Predictions of a model fitted to DFT:

Formula & Space group & Theory & Bare plasma frequency ωpl [eV] \\
\hline
AlNiZr & #62 & ML-r2SCAN meta-GGA & 3.2 \\